Surrogate-model predictions

With ML-estimated HSE06, we obtain for substitutional La on the Zn site with an extra Cl atom between lattice sites as its nearest neighbour in zinc-blende ZnTe a binding energy (positive if they attract) (between neutral defects) of 2.4 eV. With surrogate HSE06, we obtain for a nearest-neighbor pair of a nickel atom occupying a gallium site and cadmium on the gallium site in wurtzite GaN a neutral-state association energy of 0.49 eV. With estimated HSE06, we obtain for a Ca_Si substitution paired with a vacant O site in Si2N2O (Cmc21) a binding energy (positive if they attract) (between neutral defects) of 4.16 eV. Calculations on the first-neighbour pair formed by the Cu_Al substitutional defect and the Ti_Al substitutional defect in alpha-Al2O3 (R-3c) with surrogate HSE06 yield a binding energy of the pair in charge state 0 of 0.78 eV. With surrogate HSE06, we obtain for a nearest-neighbor pair of a Se atom occupying a S site and Mg at a W site in bulk 2H-WS2 a binding energy evaluated at the conduction band's bottom of 0 eV. Calculations on a complex of As on the Te site and I in place of one Te atom in zinc-blende CdTe with ML-estimated HSE06 yield a binding energy of the complex formed via As_Te(+1) + I_Te(+1) → As_Te–I_Te(+2) of -0.01 eV. With estimated HSE06, we obtain for the Li_Al-V_Al pair in wurtzite AlN a binding energy of the complex formed via Li_Al(0) + v_Al(+1) → Li_Al–v_Al(+1) of 1.34 eV. With estimated HSE06, we obtain for a vacancy of O next to interstitial Ni in monoclinic ZrO2 a binding energy (positive if they attract) (v_O(+1) + Ni_i(0) → v_O–Ni_i(+1)) of 0.89 eV. With estimated HSE06, we obtain for one Mn atom in an interstitial position as a nearest neighbour of a single Hf vacancy in monoclinic HfO2 a binding energy of the pair in charge state +2 of 4.97 eV. With ML-HSE06, we obtain for the B_Sn-V_O complex in rutile SnO2 a neutral complex dissociation energy of 3.35 eV. With ML-estimated HSE06, we obtain for a nearest-neighbor pair of interstitial Mn and Cl substituting for C in 4H-SiC (P63mc) a binding energy (positive if they attract) (Cl_C(0) + Mn_i(0) → Cl_C–Mn_i(0)) of 1.48 eV. Calculations on La on Ga's site next to interstitial Li in CuAu-I ordered InGaAs2 (an ordered alloy) with ML-estimated HSE06 yield a binding energy when E_F lies at the conduction band's bottom of 0.16 eV. Calculations on the Al_As-Ca_Al complex in zinc-blende AlAs with ML-predicted HSE06 yield a binding energy at E_F = the valence band's top of 1.5 eV. With ML-predicted HSE06, we obtain for the Mg_Si-F_i pair in silicon a neutral-state association energy of 2.42 eV. Calculations on Nb on Mo's site next to Ta on Mo's site in 2H-MoS2 (P63/mmc) with surrogate HSE06 yield a stabilization energy of the pair in Nb_Mo(-1) + Ta_Mo(-1) → Nb_Mo–Ta_Mo(-2) of -0.58 eV. Calculations on the Fe_i-O_i pair in cubic Y2O3 (Ia-3) with ML-predicted HSE06 yield a binding energy (positive if they attract) (between neutral defects) of 3.48 eV. Calculations on the Na_Hf substitutional defect with Ta on the Hf sublattice as its nearest neighbour in Hf0.5Zr0.5O2 in hafnia's polar orthorhombic form, with Hf and Zr in alternate (001) planes with ML-HSE06 yield a binding energy of the neutral pair of 3.99 eV. With ML-HSE06, we obtain for a complex of a Mo atom occupying an In site and Sb substituting for In in c-In2O3 a fixed-charge binding energy for Mo_In(+2) + Sb_In(+2) → Mo_In–Sb_In(+4) of -1.25 eV. Calculations on the first-neighbour pair formed by H at an interstitial site and an interstitial Na atom in wurtzite ZnO with estimated HSE06 yield a binding energy of the complex formed via H_i(+1) + Na_i(+1) + 2 e⁻ → H_i–Na_i(0) of -0.31 eV. With surrogate HSE06, we obtain for C on Si's site next to interstitial vanadium (V, which isn't a vacancy) in alpha-quartz SiO2 (P3221) an association energy (n-type limit, E_F = E_c, > 0 is attractive) of 2.52 eV. With ML-HSE06, we obtain for the nearest-neighbour configuration of substitutional N on the C site and one Pt atom in place of a host C atom in diamond a binding energy (positive if they attract) (N_C(+1) + Pt_C(-1) → N_C–Pt_C(0)) of 3.58 eV. With ML-predicted HSE06, we obtain for fluorine on the oxygen site paired with a Cl_i interstitial in Cu2O (Pn-3m) an energy lowering upon pairing, F_O(+1) + Cl_i(-1) → F_O–Cl_i(0) of 1.51 eV. Calculations on As on Ga's site next to Sc on Ga's site in beta-Ga2O3 (C2/m) with ML-predicted HSE06 yield a fixed-charge binding energy for As_Ga(+2) + Sc_Ga(0) → As_Ga–Sc_Ga(+2) of 0.1 eV. With ML-HSE06, we obtain for Sn at a site normally held by Ga with Mo at a site normally held by Ga as its nearest neighbour in zinc-blende GaAs a binding energy of the 0 complex of 0.32 eV. With ML-predicted HSE06, we obtain for a nearest-neighbor pair of a N atom occupying a P site and F replacing a P atom in cubic InP (F-43m) an energy gain upon F_P(0) + N_P(0) → F_P–N_P(0) of 0.4 eV. Calculations on a beryllium atom occupying a zinc site paired with a nickel interstitial in zinc-blende ZnS with ML-estimated HSE06 yield a binding energy evaluated at the conduction band's bottom of 0.28 eV. Calculations on In on Ge's site next to Mn on Ge's site in diamond-cubic Ge with ML-HSE06 yield a binding energy (positive if they attract) (Fermi level at the valence band's top) of 0.62 eV. Calculations on Ga on Be's site next to interstitial Co in wurtzite BeO with ML-predicted HSE06 yield a fixed-charge binding energy (q = +1) of 0.9 eV. With ML-estimated HSE06, we obtain for a complex of an interstitial Be atom and Te occupying one O site at nearest-neighbour separation in zircon, ZrSiO4 a fixed-charge binding energy for Te_O(+2) + Be_i(+2) → Te_O–Be_i(+4) of -0.84 eV. With ML-predicted HSE06, we obtain for Mg on Zn's site next to interstitial H in InGaZnO4 (P2/m) (an ordered alloy) a binding energy for E_F pinned at the valence band's top of 0.03 eV. With estimated HSE06, we obtain for substitutional Ge on the Mg sublattice next to a Sn atom occupying a Mg site in rock-salt MgO a fixed-charge binding energy (q = -2) of 0.94 eV. Calculations on Mg occupying one La site next to C occupying one O site in hexagonal La2O3 with ML-estimated HSE06 yield an energy lowering upon pairing, C_O(-2) + Mg_La(-1) → C_O–Mg_La(-3) of -0.14 eV.